Surrogate-model predictions for known or invented materials

With ML-r2SCAN meta-GGA, we obtain for Fe2Sc3Ge4 [C2/m] a plasma frequency of 1.8 eV.
Calculations on Ir5Sc [F-43m] with ML-r2SCAN meta-GGA yield a plasma frequency of 3.6 eV.